Estimated by a model fitted to DFT

| Formula | Space group | System | Method | Remark | Result |
|---|---|---|---|---|---|
| zinc-blende ZnTe | - | B on Zn's site next to a vacancy of Te | ML-estimated HSE06 | shallow levels aren't counted | +3/+1 thermodynamic level below the CBM 1.55 eV |
| GeO2 | - | interstitial Sb atoms [+3], rutile | ML-estimated HSE06 | - | diffusion barrier 1.82 eV |
| 3C-SiC | - | Au-on-Si substitution immediately neighbouring a single C vacancy | ML-predicted HSE06 | - | binding energy (positive if they attract) (Au_Si(-2) + v_C(+2) → Au_Si–v_C(0)) 4 eV |
| wurtzite GaN | P63mc | Cd on Ga's site next to Zn on Ga's site | surrogate HSE06 | shallow levels aren't counted | ε(0/-1) − E_V 0.43 eV |
| monoclinic HfO2 | - | O vacancy beside substitutional Be on the Hf sublattice | surrogate HSE06 | shallow levels aren't counted | +2/0 charge-state transition energy above the VBM 1.09 eV |
| zinc-blende InP | F-43m | gallium in place of one phosphorus atom next to zirconium replacing an indium atom | estimated HSE06 | shallow levels aren't counted | +2/+1 level, VBM-referenced 0.17 eV |
| monoclinic ZrO2 | P21/c | Se-on-O substitution adjacent to an empty Zr lattice site | ML-predicted HSE06 | - | binding energy (positive if they attract) (Se_O(0) + v_Zr(-4) → Se_O–v_Zr(-4)) 1.63 eV |
| Cu2O | Pn-3m | Si_Cu-H_i complex | ML-HSE06 | - | binding energy (Fermi level at the valence band's top) -0.98 eV |